# Values estimated by a neural network for possibly hypothetical materials (not first-principles results)

Ti4GaSbO12 (Fdd2), evaluated at temperature T = 300 K; ML-DFT-r2SCAN; monoisotopic lattice thermal conductivity 3.7 W m-1 K-1
NiCrAs4 (P2/m); ML-DFT-r2SCAN; B_0 98 GPa
amorphous Y0.83Hf0.17O1.58; ML-r²SCAN+rVV10 (remark: a learned potential made the glass); density (d) 5.89 g/cm^3
Ta3TiN6 (Cm), neutral N-site vacancy, N-rich; ML-DFT-r2SCAN; defect formation energy 2.60 eV